Surrogate-model predictions

ML-estimated HSE06 gives the Cl_C-Cu_i complex in 3C-SiC [F-43m] a pairing energy (positive if bound) for (Cl_C-Cu_i)^{••••} from Cl_C^{•••} + Cu_i^{•} of -1.13 eV.

surrogate HSE06 gives the As_Sb-Mg_Ga complex in zinc-blende GaSb [F-43m] a pairing energy (positive if bound) for (As_Sb-Mg_Ga)′ from As_Sb^{×} + Mg_Ga′ of 0.3 eV.

ML-estimated HSE06 gives Ti on Al's site next to interstitial Fe in alpha-Al2O3 [R-3c] a pairing energy (positive if bound) for (Ti_Al-Fe_i)^{••••} from Ti_Al^{•} + Fe_i^{•••} of -1.31 eV.

ML-HSE06 gives the Cu_i-K_i complex in α-quartz SiO2 [P3221] a pairing energy (positive if bound) for (Cu_i-K_i)^{••} from Cu_i^{•} + K_i^{•} of -0.91 eV.

ML-HSE06 gives the Bi_Si-Co_i complex in diamond cubic Si [Fd-3m] a pairing energy (positive if bound) for (Bi_Si-Co_i)^{••} from Bi_Si^{•} + Co_i^{•} of -0.42 eV.

estimated HSE06 predicts that the As_O-Ba_Hf complex in monoclinic HfO2 [P21/c] has a pairing energy (positive if bound) for (As_O-Ba_Hf)^{•••••} from As_O^{•••••} + Ba_Hf^{×} of 3.58 eV.

surrogate HSE06 gives the In_Ga-Co_i complex in zinc-blende GaP [F-43m] a pairing energy (positive if bound) for (In_Ga-Co_i)′ from In_Ga^{×} + Co_i′ of 0.07 eV.

ML-HSE06 gives the Sb_Sn-Cu_i complex in rutile SnO2 [P42/mnm] a pairing energy (positive if bound) for (Sb_Sn-Cu_i)^{•••} from Sb_Sn^{•} + Cu_i^{••} of -0.8 eV.

ML-predicted HSE06 gives Bi on Ge's site next to interstitial vanadium (V, which isn't a vacancy) in diamond-cubic Ge [Fd-3m] a pairing energy (positive if bound) for (Bi_Ge-vanadium_i)^{•} from Bi_Ge^{•} + vanadium_i^{×} of 0.23 eV.

ML-predicted HSE06 gives F on O's site next to La on Be's site in wurtzite BeO [P63mc] a pairing energy (positive if bound) for (F_O-La_Be)^{×} from F_O′ + La_Be^{•} of 3.4 eV.

ML-estimated HSE06 predicts that the Mg_C-Pd_C complex in C [Fd-3m] has a pairing energy (positive if bound) for (Mg_C-Pd_C)^{×} from Mg_C^{×} + Pd_C^{×} of 6.47 eV.

ML-predicted HSE06 gives the Sb_Cd-Be_i complex in zinc-blende CdTe [F-43m] a pairing energy (positive if bound) for (Sb_Cd-Be_i)^{•••} from Sb_Cd^{•} + Be_i^{••} of -0.59 eV.